{"formula": "ZnP2", "sg": "P41212", "xc": "ML-r2SCAN meta-GGA", "maximum k_t² [%]": 0.0}